# Approximate values from a learned model for materials that may not exist

Q: What does ML-r²SCAN+rVV10 give for Sr(111)/Ti-terminated PbTiO3(100) (tetragonal perovskite structure) (remark: this method failed a lab check)?
A: The work of adhesion (at most twice the metal's surface energy) is 0.9 J/m².

Task: estimate the ML-r²SCAN+rVV10 result for Cu(111)/MgO(001) (rock salt structure) (remark: this method failed a lab check).
Answer: work of adhesion (at most twice the metal's surface energy) 0.8 J/m²

Task: estimate the ML-r²SCAN+rVV10 result for AgMg(110) on Ta-ended TaN(10−12) (tungsten carbide structure) (remark: this method failed a lab check).
Answer: work of adhesion (at most twice the metal's surface energy) 2.2 J/m²

Q: What does ML-r²SCAN+rVV10 give for Pb(111)/Si-terminated W5Si3(110) (W5Si3 structure) (remark: this method failed a lab check)?
A: The work of adhesion (at most twice the metal's surface energy) is 0.9 J/m².

Task: estimate the ML-r²SCAN+rVV10 result for Al(111)/Ti2N(111) (anti-rutile structure) (remark: this method failed a lab check).
Answer: work of adhesion (at most twice the metal's surface energy) 2.1 J/m²

Task: estimate the ML-r²SCAN+rVV10 result for Au(111)/RuB2(210) (ruthenium diboride structure) (remark: this method failed a lab check).
Answer: work of adhesion (at most twice the metal's surface energy) 2.4 J/m²

Q: What does ML-r²SCAN+rVV10 give for Re(0001)/SiO2(100) (rutile structure) (remark: this method failed a lab check)?
A: The work of adhesion (at most twice the metal's surface energy) is 0.5 J/m².

Task: estimate the ML-r²SCAN+rVV10 result for TiN(001) on La-ended La2SiO5(010) (X1 oxyorthosilicate structure) (remark: this method failed a lab check).
Answer: work of adhesion (at most twice the metal's surface energy) 1.1 J/m²

Task: estimate the ML-r²SCAN+rVV10 result for Tl(0001)/YOF(0001) (rhombohedral oxyfluoride structure) (remark: this method failed a lab check).
Answer: work of adhesion (at most twice the metal's surface energy) 0.32 J/m²

Task: estimate the ML-r²SCAN+rVV10 result for Ti(0001)/ZrN(001) (rock salt structure) (remark: this method failed a lab check).
Answer: work of adhesion (at most twice the metal's surface energy) 3.3 J/m²

Task: estimate the ML-r²SCAN+rVV10 result for Bi(0001)/Nb2C(0001) (anti-CdI2 structure) (remark: this method failed a lab check).
Answer: work of adhesion (at most twice the metal's surface energy) 0.6 J/m²

Task: estimate the ML-r²SCAN+rVV10 result for Au(001) on LaInO3(100) (orthorhombic perovskite structure) (remark: this method failed a lab check).
Answer: work of adhesion (at most twice the metal's surface energy) 1.1 J/m²

Task: estimate the ML-r²SCAN+rVV10 result for Fe(110)/Al-terminated LiAlO2(101) (γ-LiAlO2 structure) (remark: this method failed a lab check).
Answer: work of adhesion (at most twice the metal's surface energy) 1.9 J/m²

Q: What does ML-r²SCAN+rVV10 give for Ga(010)/LiAlO2(100) (γ-LiAlO2 structure) (remark: this method failed a lab check)?
A: The work of adhesion (at most twice the metal's surface energy) is 0.33 J/m².

Q: What does ML-r²SCAN+rVV10 give for Hf(0001) on Si-ended W5Si3(110) (W5Si3 structure) (remark: this method failed a lab check)?
A: The work of adhesion (at most twice the metal's surface energy) is 4.0 J/m².

Task: estimate the ML-r²SCAN+rVV10 result for Al(001) on PtSi(111) (MnP structure) (remark: this method failed a lab check).
Answer: work of adhesion (at most twice the metal's surface energy) 2.2 J/m²

Task: estimate the ML-r²SCAN+rVV10 result for Sr(001)/Si-terminated La2SiO5(010) (X1 oxyorthosilicate structure) (remark: this method failed a lab check).
Answer: work of adhesion (at most twice the metal's surface energy) 0.8 J/m²

Task: estimate the ML-r²SCAN+rVV10 result for Re(0001)/Sb2O3(100) (valentinite structure) (remark: this method failed a lab check).
Answer: work of adhesion (at most twice the metal's surface energy) 0.8 J/m²

Task: estimate the ML-r²SCAN+rVV10 result for AgMg(110)/Nb2O5(110) (B-type pentoxide structure) (remark: this method failed a lab check).
Answer: work of adhesion (at most twice the metal's surface energy) 1.2 J/m²

Task: estimate the ML-r²SCAN+rVV10 result for Pb(111)/TiN(001) (rock salt structure) (remark: this method failed a lab check).
Answer: work of adhesion (at most twice the metal's surface energy) 0.9 J/m²

Q: What does ML-r²SCAN+rVV10 give for Ir(001)/Sc2O3(110) (bixbyite structure) (remark: this method failed a lab check)?
A: The work of adhesion (at most twice the metal's surface energy) is 1.8 J/m².

Task: estimate the ML-r²SCAN+rVV10 result for K(110)/TiAl-terminated Ti3AlN(111) (antiperovskite structure) (remark: this method failed a lab check).
Answer: work of adhesion (at most twice the metal's surface energy) 0.26 J/m²

Q: What does ML-r²SCAN+rVV10 give for CuZn(110)/KCl(001) (rock salt structure) (remark: this method failed a lab check)?
A: The work of adhesion (at most twice the metal's surface energy) is 0.30 J/m².

Task: estimate the ML-r²SCAN+rVV10 result for Rh(111)/ZrSi2(111) (C49 structure) (remark: this method failed a lab check).
Answer: work of adhesion (at most twice the metal's surface energy) 4.4 J/m²